According to ML-r²SCAN+rVV10 with HSE06 band edges, P-3m1 Sm2O2Se(01-11) on Pm-3m KHgF3(100) (remark: 4f levels left out) has a valence offset (film less substrate) of 1.85 eV.
According to ML-r²SCAN+rVV10 with HSE06 band edges, tetragonal zinc tin arsenide (110)/cubic barium stannate (100), coincidence cell 2 has a valence offset (film less substrate) of 2.41 eV.
According to ML-r²SCAN+rVV10 with HSE06 band edges, F-43m GaP(110) on P63/mmc MoSe2(0001) has a valence offset (film less substrate) of -0.44 eV.
According to ML-r²SCAN+rVV10 with HSE06 band edges, monoclinic alumina(100)/kesterite CZTS(001), coincidence cell 2 has a valence offset (film less substrate) of -3.09 eV.
At the ML-r²SCAN+rVV10 with HSE06 band edges level, cubic barium stannate (100)/chalcopyrite magnesium germanium arsenide (001) shows a valence offset (film less substrate) of -2.56 eV.
According to ML-r²SCAN+rVV10 with HSE06 band edges, tetragonal zirconia(101)/monoclinic arsenic telluride (100) has a valence offset (film less substrate) of -2.99 eV.
At the ML-r²SCAN+rVV10 with HSE06 band edges level, I4/mmm Ba2HfS4(001) on R-3m Bi2Te3(0001) shows a valence offset (film less substrate) of 0.06 eV.
According to ML-r²SCAN+rVV10 with HSE06 band edges, trigonal CaZn2As2(0001)/orthorhombic antimony trisulfide (100) has a valence offset (film less substrate) of 1.50 eV.